The following values are all machine-learning estimates of the named functional's results, rather than calculations or measurements. Some random noise has been added.

Applied to a layer of CuZn(110) on a substrate of La2O3(0001) (A-type sesquioxide structure) with 1.1e15 C atoms per square centimetre sandwiched between them (remark: not checked against measurements), surrogate r2SCAN gives the relaxed work of separation (impurity left on the energetically preferred surface) as 0.30 J/m².
Estimated defect-pair binding energy for the nearest-neighbour configuration of As at a site normally held by S and the Ta adatom in monolayer MoS2 (remark: all defects neutral) (surrogate HSE06): about 0.3 eV.
The surrogate r2SCAN prediction for the interfacial segregation energy of interstitial Cl at the boundary between SiGe(110) and a film of Gd3Si5 (remark: an idealized interface) is -4.7 eV.
The table lists the surrogate r2SCAN minimum segregation energy (interface minus semiconductor interior, at the most favourable site) for the Zn-on-Ge substitution in the interfacial region of W/Ge(110) (remark: an idealized interface) as -0.9 eV.
In the case of a substitutional In atom at the interface that Si(001) forms with Na (bcc) (remark: an idealized interface), the interfacial segregation energy from surrogate r2SCAN is about -1.37 eV.
The neutral complex binding energy that surrogate HSE06 assigns to Ge (Fd-3m) containing an interstitial Ni atom and Ag occupying one Ge site as nearest neighbours is 1.47 eV.
Surrogate r2SCAN interfacial dopant segregation energy for P occupying one Si site at the plane of contact between amorphous HfO2 and Si3Ge(001) (remark: an idealized interface; a learned potential made the glass): -0.8 eV.
Method: surrogate HSE06; property: binding energy (energy released when two neutral defects form a neutral pair); structure: substitutional Se on the Ge site in the first coordination shell of Zr at an interstitial site in SiGe (F-43m); value: 1.5 eV.
Question: For Cd(0001)/baddeleyite-type HfO2(001) with 10.1 H atoms per square nanometre between film and substrate (remark: this method failed a lab check: a work of adhesion's change between two substrates), what is the relaxed separation work (lower of the values for leaving the impurity on the film or on the substrate) in surrogate r2SCAN+rVV10? Answer: 0.4 J/m².
The surrogate r2SCAN data give the bulk-to-interface segregation energy for the Sb (arsenic type)/Si(111) interface with a substitutional Sb atom (remark: an idealized interface) as about -0.83 eV.
We report the surrogate r2SCAN segregation energy (minimum dopant energy over interface sites minus its energy within the semiconductor) for S on a host lattice site at the interface of Si(001) with an overlayer of Mg (hcp) (remark: an idealized interface) as -3.4 eV.
As for the AgMg(110)-on-rhombohedral MoB2-type MoB2(10-14) interface carrying 10.7 atoms/nm² of O (remark: this method has passed no lab check, and failed one on pairs that react), the relaxed work of adhesion with surrogate r2SCAN+rVV10 comes out at about 2.3 J/m2.
The entry for interstitial Cu at the interface of Si(001) with an overlayer of Zr5Ge3 (Mn5Si3 type) (remark: an idealized interface) records the surrogate r2SCAN dopant segregation energy as about -3.71 eV.
Our surrogate r2SCAN estimate of the minimum segregation energy (interface minus semiconductor interior, at the most favourable site) for the CaAg/Ge(001) interface with the Bi_Ge substitutional defect (remark: an idealized interface) is -1.46 eV.
System: Al on a host lattice site at the boundary between Ge(001) and a film of Hf2Si (remark: an idealized interface); functional: surrogate r2SCAN; energy of segregation (dopant at the optimal interface site minus dopant in the semiconductor): about -0.5 eV.
